Surrogate-model predictions for real and hypothetical materials.

Nowotny–Juza LiZnP(110) deposited on tetragonal KAlF4(001) / ML-r2SCAN+rVV10 with HSE06 band edges / valence offset (film less substrate): 5.2 eV
monoclinic XeF3(10-1) deposited on α-Li2O(111), lattice match 2 / ML-r2SCAN+rVV10 with HSE06 band edges / valence offset (film less substrate): -2.2 eV
monoclinic CuNbO3(110) deposited on hexagonal ZnO(11-20) / ML-r2SCAN+rVV10 with HSE06 band edges / valence offset (film less substrate): 1.1 eV
tetragonal BaO2(001) deposited on cubic InP(110) / ML-r2SCAN+rVV10 with HSE06 band edges / valence offset (film less substrate): -1.0 eV
cubic Rb2O(111) deposited on monoclinic As2Te3(100) / ML-r2SCAN+rVV10 with HSE06 band edges / valence offset (film less substrate): 0.0 eV
cubic AlAs(110) deposited on hexagonal InN(10-10) / ML-r2SCAN+rVV10 with HSE06 band edges / valence offset (film less substrate): 0.6 eV
tetragonal SrO2(001) deposited on tetragonal SrTiN2(001) / ML-r2SCAN+rVV10 with HSE06 band edges / valence offset (film less substrate): -2.3 eV
rhombohedral KHoS2(10-14) deposited on tetragonal AlInAs2(112) [zincblende (110)] / ML-r2SCAN+rVV10 with HSE06 band edges (remark: 4f levels left out) / valence offset (film less substrate): -1.4 eV
rhombohedral RbNdO2(10-14) deposited on tetragonal CuGaS2(101) / ML-r2SCAN+rVV10 with HSE06 band edges (remark: 4f levels left out) / valence offset (film less substrate): -0.4 eV
rhombohedral KDyS2(10-14) deposited on tetragonal CuInS2(101) / ML-r2SCAN+rVV10 with HSE06 band edges (remark: 4f levels left out) / valence offset (film less substrate): -0.7 eV
orthorhombic GeS(100) deposited on orthorhombic perovskite YScO3(001), lattice match 2 / ML-r2SCAN+rVV10 with HSE06 band edges / valence offset (film less substrate): 2.3 eV
trigonal Li2ZrF6(10-10) deposited on tetragonal CaO2(001) / ML-r2SCAN+rVV10 with HSE06 band edges / valence offset (film less substrate): -4.3 eV